Estimates, from a fitted model

# ML-estimated a-axis lattice constant [ångströms]; ML-estimated Debye temperature θ_D [K]; ML-estimated heat of formation [eV per atom]; ML-estimated volume per atom [Å³]; ML-estimated bulk modulus [GPa]
Ru2Hg2S7 (#227) is 9.74 260 -0.39 19.05 85
Fe2Ge (#164) is 4.159 360 -0.08 12.34 152
Pm-3n Nb3Rh0.97Co0.03 is 5.209 395 -0.29 16.77 221
Cs2CuBr4H4O2 (#136) is 7.94 150 -1.2 21.8 14.6
Fe0.6Co0.0114Mg0.3686Mn0.02CO3 (#167) is 4.894 562 -1.8 9.75 116
P213 ReP is 4.758 405 -0.39 13.86 235
MgNaCl3 (#194) is 6.203 288 -2.2 22.5 27.6
SrB2C2 (#140) is 5.723 660 -0.39 11.68 100
YGa0.15Sn2.85 (#221) is 5.806 219 -0.53 25.4 60
I4/mcm CdPr2MnS5 is 8.30 258 -1.7 22.1 65
Yb6Ge43W4 (#193) is 8.13 301 -0.20 18.76 89
SnNi2Ga2 (#136) is 4.793 313 -0.38 15.28 119
Fd-3m Zn0.6Cu0.4Fe2O4 is 8.65 515 -1.6 10.58 171
Ce13Y (#226) is 8.85 137 -0.08 33.4 22.3
AlGaGd (#109) is 4.314 311 -0.64 21.6 71
Gd0.4Ce0.6Ni3 (#194) is 5.018 296 -0.37 14.72 129